Q: What does ML-DFT-r2SCAN give for monoclinic AuNiSb4 (P21/c)?
A: The shear modulus G is 39.8 GPa.

Q: What does ML-r2SCAN+rVV10 with HSE06 band edges give for the I4/mcm Hf2Ge (112)/C2/c Ta2O5 (100) interface (remark: this method failed a lab check)?
A: The Φ_Bn is 0.47 eV.

Task: estimate the ML-DFT-r2SCAN result for amorphous SiO2/HfO2 with a mixed-oxide dipole layer (75% Ba, 25% Te) (remark: a learned potential made the glass; this method failed a lab check; the HfO2 is largely crystalline).
Answer: threshold-voltage change (ΔV_TH) -1.191 V

Task: estimate the ML-DFT-HSE06 result for orthorhombic AsBa2InS5 (Cmc21).
Answer: predicted band gap 2.09 eV

Task: estimate the ML-r2SCAN+rVV10 result for a cubic KMoO3(310) slab (Pm-3m).
Answer: work function φ 3.60 eV

Task: estimate the ML-DFT-r2SCAN result for a Sn3Re/a-Al2O3 stack (remark: a learned potential made the glass).
Answer: work of separation with slabs frozen at the interface geometry 0.36 J m⁻²

Q: What does ML-HSE06+SOC give for the SiGe (87.5% Ge)–SiGe (25% Ge) heterointerface, (001) orientation, at the in-plane lattice constant of Si0.625Ge0.375 (remark: this method failed a lab check)?
A: The VBM of Si0.125Ge0.875 relative to Si0.75Ge0.25 is 0.61 eV.

Task: estimate the ML-DFT-HSE06 result for melt-quenched amorphous Mg0.65Si0.22Al0.09Ti0.04O1.305 (remark: a learned potential made the glass).
Answer: predicted bandgap with tail states 4.87 eV

Q: What does ML-DFT-HSE06 give for orthorhombic BaCaPbTe3 (Cmcm)?
A: The predicted band gap is 1.78 eV.

Task: estimate the ML-r2SCAN+rVV10 with HSE06 band edges result for WSi2N4 monolayer contacted by NbC (100) (remark: this method failed a lab check).
Answer: Φ_Bn 0.48 eV

Q: What does ML-r2SCAN+D3 give for melt-quenched amorphous Si0.18As0.25Se0.57 (remark: a learned potential made the glass)?
A: The E_form is -0.21 eV atom⁻¹.

Q: What does ML-r2SCAN+rVV10 give for melt-quenched amorphous Si0.66Al0.3B0.04O1.83 (remark: a learned potential made the glass)?
A: The mass density is 2.35 g/cm3.

Task: estimate the ML-DFT-r2SCAN result for rhombohedral CaCd2Cs3F9 (R3m).
Answer: hole effective mass m_h* 2.81 m0

Q: What does ML-DFT-r2SCAN give for N in Ru at 500 K?
A: The intergranular segregation free energy is -1.17 eV.

Q: What does ML-DFT-HSE06 give for C replacing O in trigonal La2O3 (lanthanum sesquioxide) (P-3m1) (remark: further charges may be stable)?
A: The (0/-) level relative to the valence band maximum is 2.99 eV.

Task: estimate the ML-DFT-r2SCAN result for orthorhombic HfIrSi (Pnma).
Answer: ΔH_f -1.17 eV atom⁻¹